crystal & space group & case & theory & remark & (+/0) level relative to the valence band maximum [eV] \\
\hline
Cu2SiTe3 & Cc & La on Cu's site & ML-HSE06 & further charges may be stable & 0.50 \\
ordered BeSn₀.₅Si₀.₅As₂ & I4̄ & Al_{Be} & ML-HSE06 & further charges may be stable & 1.31 \\
boron monoarsenide & P6₃mc & Asᵢ & ML-DD-RSH-CAM & further charges may be stable & 0.40 \\
AuU(PO₄)₂ & C2/m & Hᵢ & ML-HSE06 & further charges may be stable & 1.75 \\